Surrogate-model predictions

Formula  Method  Remark  W_sep [J/m^2]
Cu (111) on top of Ga-ended Ti2GaC (0001) (211 MAX structure)  estimated r2SCAN+rVV10  this method has passed no lab check, and failed one on pairs that react  3.08
cubic HoTl (111)/rhombohedral Bi2Te3 (0001) interface  estimated r2SCAN+rVV10  this method failed a lab check: work of separation  1.83
Pm-3m MgPd(110) on F-43m SiC(100)  estimated r2SCAN+rVV10  this method failed a lab check: work of separation  3.86
Fe (110) on top of VN (110) (rock salt structure)  estimated r2SCAN+rVV10  this method has passed no lab check, and failed one on pairs that react  4.24
orthorhombic TcP3 (100)/4H SiC (0001)A interface  estimated r2SCAN+rVV10  -  3.49
Fd-3m Ti2C(100) on P4/nmm CaHCl(001)  estimated r2SCAN+rVV10  this method failed a lab check: work of separation  0.41
monoclinic ZrTe3 (001)/hexagonal FeSn (10-10) interface  estimated r2SCAN+rVV10  -  0.63
hexagonal ZrB2 (11-20)/CuAu-type NbIr (100) interface  estimated r2SCAN+rVV10  -  4.91
P-3m1 SiTe2(0001) on P-3m1 AgScSe2(10-10)  estimated r2SCAN+rVV10  this method failed a lab check: work of separation  0.3
orthorhombic Pd3B (001)/cubic ZrRh3 (110) interface  estimated r2SCAN+rVV10  -  3.97
orthorhombic CaH2 (100)/cubic CaO (100) interface  estimated r2SCAN+rVV10  -  1
Cmcm HfTe5(021) on P-6m2 WC(10-11)  estimated r2SCAN+rVV10  -  2.06
CuAu-type NbIr (100)/WC-type ZrTe (11-20) interface  estimated r2SCAN+rVV10  -  3.22
hexagonal AuSn (0001)/B32 LiGa (110) interface  estimated r2SCAN+rVV10  -  2.04
cubic TiC (100)/cubic YNiBi (100) interface  estimated r2SCAN+rVV10  this method failed a lab check: work of separation  1.75
cubic Ir (111)/tetragonal YSi2 (001) interface  estimated r2SCAN+rVV10  -  4.48
tetragonal NbPd3 (001)/tetragonal BaCu2O2 (001) interface  estimated r2SCAN+rVV10  this method failed a lab check: work of separation  2.83
cubic GaSb (110)/orthorhombic Zn2SnO4 (100) [spinel (110)] interface  estimated r2SCAN+rVV10  -  1.12
trigonal HfTe2 (0001)/tetragonal Ga2Te5 (100) interface  estimated r2SCAN+rVV10  this method failed a lab check: work of separation  0.21
D0a Cu3Al (001)/tetragonal ZnGeAs2 (110) interface  estimated r2SCAN+rVV10  this method failed a lab check: work of separation  1.5
monoclinic TaSb2 (001)/cubic NbN (100) interface  estimated r2SCAN+rVV10  -  2.22
rhombohedral NiS (11-20)/cubic Fe (110) interface  estimated r2SCAN+rVV10  -  3.15
P4/mmm TiAl(101) on Pm-3m Sr3SnO(100)  estimated r2SCAN+rVV10  -  1.73
rhombohedral Ni3S2 (21-31)/tetragonal Ta2Si (101) interface  estimated r2SCAN+rVV10  -  2.96
Pm-3n V3Sb(110) on Im-3m Fe(110)  estimated r2SCAN+rVV10  -  5.35
cubic ZrMo2 (100)/cubic Fe4N (100) interface  estimated r2SCAN+rVV10  -  4.85
Nb (110) on top of TaN (10−10) (tungsten carbide structure)  estimated r2SCAN+rVV10  this method has passed no lab check, and failed one on pairs that react  3.84
cubic MgPd (111)/antifluorite Rh2P (100) interface  estimated r2SCAN+rVV10  -  3.19
Fm-3m TaN(100) on Pnnm PtO2(100)  estimated r2SCAN+rVV10  this method failed a lab check: work of separation  4.43
Pm-3m YPt3(100) on P-4m2 InGaAs2(100) [zincblende (110)]  estimated r2SCAN+rVV10  this method failed a lab check: work of separation  2.64
Pnma Pt2Ge3(001) on I41md NbP(001)  estimated r2SCAN+rVV10  -  3.56
CrSi2-type TaGe2 (0001)/CrSi2-type NbGe2 (0001) interface  estimated r2SCAN+rVV10  -  4.18